Neural-network predictions for known or invented materials

ML-r2SCAN with HSE06 band edges gives a cesium-site vacancy in WCs₂Se₄ [Pnma] (in the growth limit that most favours this defect) (remark: further charges may be stable) a defect formation enthalpy with the Fermi energy at midgap of 0.55 eV. ML-r2SCAN with HSE06 band edges gives a substitutional fluorine impurity at the oxygen site in Al₃Sr₃Ge₂SbO₁₄ [P321] (remark: further charges may be stable) an ε(+/0) − Ev of 4.19 eV. ML-HSE06 predicts that the (110) surface of BaSe (barium selenide) [Fm-3m] (from the bulk band edges) has an IP of 4.89 eV. ML-r²SCAN gives Dy₂NaRbO₄ [P6₃/mmc] an electron effective mass m* of 0.66 mₑ. an ML model of the study of adsorption in HSE06+D4 (starting from r2SCAN's structures) predicts that Mo₃Pt₄Ge(114) [I4/mmm] has a hydrogen adsorption energy E_ads at the HSE06-D4 level of -0.86 eV. ML-r2SCAN+rVV10 gives AuAsO₂ [C2] a hole effective mass of 0.75 mₑ. an ML model of the study of a defect (r2SCAN, against HSE06's band edges) gives a nickel interstitial in B₄C (boron carbide) [Cm] (remark: further charges may be stable) a defect formation enthalpy at mid-gap EF under the growth conditions most favourable to the defect of 3.09 eV. ML-r²SCAN gives the interchange of one Ga atom and one Sm atom in GaSmO₃ [R-3c] (charge: 0) a total energy change on exchanging the positions of two nearby atoms of 3.80 eV.